In place of calculations or measurements, all entries below give a machine-learned model's estimate of what the named method would yield. Some random noise has been added.

We report the estimated DFT-r2SCAN relaxed work of separation (cost per unit area of detaching the film, with the impurity on the more favourable face) for the Fe(110)/Pd-terminated PdCoO2(0001) (delafossite structure) boundary decorated with B at a coverage of 0.33 ML (remark: not checked against measurements) as about 4.61 J/m².
Using estimated r2SCAN+rVV10, we find that the work of adhesion (energy per area to part the interface into relaxed surfaces, leaving the impurity where the energy is lower) for a layer of Ag(001) on a substrate of NbSi2(11-21) (C40 structure) with 12.9 atoms of N per square nanometre sandwiched between them (remark: this method has passed no lab check, and failed one on pairs that react) is 1.2 J/m².
What does estimated DFT-r2SCAN give for the relaxed film-substrate work of separation of CuZn(110)/CoSi2(111) (fluorite structure) with 0.12 ML of F between film and substrate (remark: not checked against measurements)? 1.4 J/m².
For an overlayer of Co(0001) on Li3PO4(110) (lithiophosphate structure) with 7.8e14 F atoms per square centimetre at the buried interface (remark: not checked against measurements), the relaxed separation work (lower of the values for leaving the impurity on the film or on the substrate) at the estimated DFT-r2SCAN level of theory is 0.24 J/m².
According to estimated r2SCAN+rVV10, the relaxed work of separation for an overlayer of TiN(001) on LaPO4(010) (monazite structure) with 8.1 C atoms per square nanometre at the buried interface (remark: this method failed a lab check: a work of adhesion's change between two substrates) equals 0.4 J/m².
The interfacial work of separation (both surfaces relaxed, impurity retained by the one that binds it more strongly) that estimated r2SCAN+rVV10 assigns to TiN(001) deposited over O at 5.0 atoms per nm² on Ni2B(101) (CuAl2 structure) (remark: this method has passed no lab check, and failed one on pairs that react) is 1.75 J/m².
